Within ML-r2SCAN+rVV10, Sc3BSe6 (P-3) is found to have a mh* of 0.65 m₀.
NiTeO3 (Cmcm, #63) was studied in ML-r2SCAN+U (remark: without LO-TO splitting), where its ω_max(Γ) equals 736 cm⁻¹.
Within ML-DFT-r2SCAN, Si and Pt on each other's sites in Mn2Si2Pt7 (P63/mmc) (charge: 0) is found to have an energy required to interchange two atoms on nearby lattice sites of 1.71 eV.
PrY2ThAs2P2 (Fdd2, #43) was studied in ML-DFT-r2SCAN (remark: 4f levels left out), where its predicted band-gap energy equals 0.00 eV.
Mo(110) on tugarinovite-structured WO2(100) was studied in ML-r2SCAN+rVV10 (remark: this method failed a lab check), where its separation work equals 2.77 J/m2.
Within ML-DFT-r2SCAN, ScY on amorphous Al2O3 with 2 O/nm² between them (remark: a learned potential made the glass) is found to have a rigid work of separation of 4.14 J/m2.
amorphous Hf85Sc15 oxide was studied in ML-r2SCAN+rVV10 (remark: a learned potential made the glass), where its mass density ρm equals 8.81 g/cm^3.
Within ML-DFT-HSE06, NiCuMo2O8 (P1, #1) is found to have a predicted band-gap energy of 3.16 eV.
NbS on CdZnTe2(110) was studied in ML-DFT-r2SCAN, where its specific interfacial energy equals 0.21 J/m2.
Within ML-HSE06 on a learned potential's paths, v_O migration in Cs3SrAcAs2O8 (P-3m1, #164) (ion charge: -2, path: the easiest) is found to have an activation barrier for hopping of 0.65 eV.
A N-for-Se substitution in Rb4Th2(P2Se6)3 (P-1, #2) was studied in ML-r2SCAN+rVV10 with HSE06 band edges (remark: further charges may be stable), where its acceptor level (-/0) above Ev equals 0.63 eV.
Within ML-DFT-r2SCAN, a film of Ta3Bi on amorphous ZrO2 (remark: a learned potential made the glass) is found to have a rigid work of separation of 0.85 J/m2.
Within ML-r2SCAN+rVV10, monoclinic As2Te3(001)/rhombohedral Y2C(0001) (remark: this method failed a lab check) is found to have an ideal work of separation (W_sep) of 2.68 J/m2.
Within ML-DFT-r2SCAN, the (1-11) surface of AlGa2H3S3 (P1) is found to have a surface energy γ of 0.45 J/m2.
Ca3Sb4O6F6 (R3) was studied in ML-r2SCAN+U and HSE06, where its clamped-ion dielectric permittivity ε(∞) equals 3.04.
Within ML-DFT-r2SCAN, InGe3N3 (C2/m, #12) is found to have an E_f of 0.07 eV/atom.